formula, symmetry, system, functional, remark, result
CoAl(110) on Ta2C(01−11) (anti-CdI2 structure), -, -, ML-r2SCAN+rVV10, this method failed a lab check, separation work 3.75 J m-2
LiMnSnO4, C2/m, -, ML-r2SCAN, -, electron effective mass 2.72 m_e
Mo(110) coating on NiGe(111), -, -, ML-r2SCAN+rVV10, this method failed a lab check, separation work 3.84 J m-2
Ba10H18N8NiO2, P-1, -, ML-r2SCAN+rVV10, -, electron effective mass 1.80 m_e
CuTi6N3S6, P31m, "Ti and Cu on each other's sites, charge: 0", ML-r2SCAN, -, formation energy of a close antisite pair 1.43 eV
SrLiP, P63/mmc, "one lithium and one strontium atom with their lattice sites swapped, charge: 0", ML-r2SCAN, -, formation energy of a close antisite pair 2.56 eV
Zr2Sc4Bi3B6, Pm, -, ML-r2SCAN, -, Drude plasma energy ħΩ_p 3.52 eV
GaN(0001) with a ZrSi overlayer, -, -, ML-r2SCAN, -, interface energy E_int 0.70 J m-2